# ML estimates for materials that may not exist (not simulated directly)

Compound & Symmetry & Functional & Predicted electronic band gap [eV] \\
\hline
Na₆Be₈O₁₁ & P-1 & ML-HSE06 & 5.34 \\
K5InO4 & Pmmn & ML-HSE06 & 3.23 \\
CaZn₂Ir₄Os₂Pt₂ & I4/mmm & ML-HSE06 & 0.00 \\
In₃GaSe₂O₂ & P1 & ML-HSE06 & 1.20 \\
CsHgGaTe₃ & C2/c & ML-HSE06+D3 & 1.53 \\
Ba₃Ga₂O₆ & I4/mmm & ML-HSE06 & 2.19 \\
Cd2CP2O6Br2·5H2O & P-1 & ML-DD-r2SCANH with spin-orbit coupling & 6.82 \\
Pd₈Ge₂P & C2/m & ML-HSE06 & 0.00 \\
Sc(TeO3)F & P21/m & ML-HSE06 & 4.62 \\
Cs₃LiPb₄ & Cmcm & ML-HSE06 & 0.85 \\
Sc₃CoAs₄ & Pm & ML-HSE06 & 0.00 \\
Ac8Cr7O28(SO4) & P1 & ML-evGW0 & 4.04 \\
BaMg3O4 & Pmmn & ML-HSE06 & 4.62 \\
SrLa₈Ga₇O₂₄ & P-1 & ML-HSE06 & 0.00 \\
InSn6Te8 & Pmc21 & ML-HSE06 & 0.00 \\
NaMn₂FeO₆ & Pnma & ML-HSE06 & 2.55 \\
Zn₂CdO₃ & I4mm & ML-GW (G0W0 from r2SCAN) & 1.70 \\
Hg₂InAsS₂ & Pmn2₁ & ML-HSE06 & 0.31 \\
K₈NaGd₂AlF₁₈ & P1 & ML-HSE06 & 7.93 \\
Rh₃Ge₂S₆ & Im-3m & ML-HSE06 & 0.00 \\
Sc₂GaSiTe₄ & P-3m1 & ML-HSE06 & 0.41 \\
Tl₂Cu₂B₂Te₄Se₃ & Pccm & ML-HSE06+D3 & 1.00 \\
Cs₂SrNiF₆ & Fm-3m & ML-HSE06 & 6.73 \\
SeOBr₂ (selenium oxybromide) & P2₁ & ML-HSE06 & 3.28 \\